Rough figures, taken from calculations and perturbed at random

A-type La2O3, nearest-neighbour pair of Hf occupying one La site and substitutional Zr on the La site; approximate HSE06; binding energy when E_F lies at mid-gap 0.16 eV
tetragonal SrTiO3, La on Sr's site next to La on Sr's site; approximate HSE06 (remark: sensitive to the host's soft mode; the perfect host can distort, which the reference lacks); charge-conserving binding energy for La_Sr(+1) + La_Sr(+1) → La_Sr–La_Sr(+2) -0.38 eV
bixbyite In2O3, substitutional C on the O site paired with Ge on the In sublattice at nearest-neighbour distance; approximate HSE06 (remark: the host may rearrange around C_O–Ge_In(+7); C_O–Ge_In(+7) may not be converged; C_O(+6) may not be converged); pair binding energy at total charge +7 -1.45 eV
4H-SiC, Ge occupying one Si site immediately neighbouring one Ge atom in place of a host Si atom; approximate HSE06; pair binding energy at total charge 0 0.25 eV
ferroelectric orthorhombic HfO2, complex of carbon in place of one oxygen atom and lanthanum replacing a hafnium atom; approximate HSE06; energy released by the reaction C_O(-2) + La_Hf(-1) → C_O–La_Hf(-3) -1.16 eV
baddeleyite (ZrO2), V_O-H_i complex; approximate HSE06 (remark: the atom fills the vacancy); neutral-state association energy 2.95 eV
diamond cubic Si in Fd-3m, nearest-neighbour configuration of Ge at a site normally held by Si and Co at an interstitial site; approximate HSE06; neutral-state association energy -0.04 eV
Ge-I, Sb-on-Ge substitution directly beside Sb at a site normally held by Ge; approximate HSE06; binding energy (positive if they attract) (Sb_Ge(+1) + Sb_Ge(+1) → Sb_Ge–Sb_Ge(+2)) -0.05 eV
2H-MoS2 in P63/mmc, S vacancy and a single S vacancy side by side; approximate HSE06; equilibrium binding energy at the valence band's top -0.22 eV
zinc-blende GaAs, Se in place of one As atom next to a H interstitial; approximate HSE06; pair binding energy at total charge +2 -1.14 eV
alpha-quartz SiO2, C on Si's site next to N on O's site; approximate HSE06 (remark: the host may rearrange around C_Si–N_O(+1)); binding energy of the pair in charge state +1 1.53 eV
Hf0.5Zr0.5O2 in hafnia's polar orthorhombic form, with Hf and Zr in alternate (001) planes, Mg_Hf-H_i complex; approximate HSE06 (remark: the host may rearrange around Mg_Hf(0)); neutral-state association energy 4.66 eV
wurtzite ZnO in P63mc, Mg_Zn-S_O complex; approximate HSE06; binding energy with pair and constituents neutral 0.03 eV
alpha-GaN, beryllium atom occupying a gallium site paired with scandium replacing a gallium atom; approximate HSE06; binding energy (positive if they attract) (Be_Ga(0) + Sc_Ga(0) → Be_Ga–Sc_Ga(0)) 0.41 eV
diamond (C), Sn_C substitutional defect with substitutional B on the C site as its nearest neighbour; approximate HSE06; complex binding energy, B_C(-1) + Sn_C(0) + h⁺ → B_C–Sn_C(0) 1.47 eV
Cu2O in Pn-3m, Mg-on-Cu substitution as a nearest neighbour of the Mg_Cu substitutional defect; approximate HSE06 (remark: the host may rearrange around Mg_Cu–Mg_Cu(0)); neutral binding energy 2.06 eV